Estimates, from a fitted model

# ML-estimated band gap [electron-volts]; ML-estimated atomic volume [Å³]; ML-estimated θ_D [K]; ML-estimated thermal conductivity λ [W/(cm K)]; ML-estimated elastic modulus E [GPa]
Si0.97Ga0.03: 1.09 20.5 578 0.346 130
ScAs0.97P0.03O4 (I41/amd, #141): 5.65 11.46 582 0.089 190
Cs2ZnSi0.15Ge2.85Te8: 1.08 36.4 135 0.0058 23
GaAs0.98N0.02: 1.27 22.4 343 0.188 110
Ce0.92Sb0.08SF: 1.96 18.84 333 0.0184 110
SbS0.95O0.05I: 1.89 29.7 146 0.0085 27
Sc0.85Bi0.15H3C3O6 (R-3c, #167): 3.43 12.02 336 0.0218 34
BaHfTl2O4: 2.89 18.59 207 0.0130 66
Ba3Ge1.6Bi1.4Se8: 1.46 29.7 190 0.00451 49
Ba2CuAg2(SeO)2: 1.19 19.95 218 0.0104 78
TeIrSb: 0.64 21.7 299 0.080 210
TeLi2S0.96Se0.04: 1.79 21.0 254 0.0135 38
MnCu2SiTe4: 1.36 26.6 206 0.0240 53
Cu0.35Mg0.65Te: 1.52 29.0 195 0.0403 37
Ta0.98W0.02IrSn: 1.70 19.53 291 0.077 210
Rb0.85K0.15Ag2AsS4 (I-42m, #121): 2.43 24.5 202 0.0050 35